Surrogate-model predictions

Fm-3m LaH2(110) on P63/mmc Mg(10-11) was studied in estimated r²SCAN+rVV10, where its W_sep equals 1.08 J m⁻².

Fm-3m Au(111) on Fm-3m Co2MnAl(100) was studied in estimated r²SCAN+rVV10, where its W_sep equals 3.38 J m⁻².

Within estimated r²SCAN+rVV10, the Ru (0001)/ζ-Fe2N-type W2C (111) interface (remark: this method has passed no lab check, and failed one on pairs that react) is found to have a W_sep of 4.53 J m⁻².

Within estimated r²SCAN+rVV10, Pm-3m CuAu3(111) on R-3m Bi(01-12) is found to have a W_sep of 1.31 J m⁻².

Within estimated r²SCAN+rVV10, VP (10-10)/InGaSb2 (001) [zincblende (100)] (remark: this method failed a lab check: work of separation) is found to have a W_sep of 1.14 J m⁻².

Within estimated r²SCAN+rVV10, InTe (100)/IrGe4 (10-11) is found to have a W_sep of 0.93 J m⁻².

P63/mmc V2AlC(0001) on P-3m1 Ti2O(10-10) was studied in estimated r²SCAN+rVV10, where its W_sep equals 5.42 J m⁻².

Within estimated r²SCAN+rVV10, I4/m Ti4O5(101) on I-42d AgGaS2(101) (remark: this method failed a lab check: work of separation) is found to have a W_sep of 2.29 J m⁻².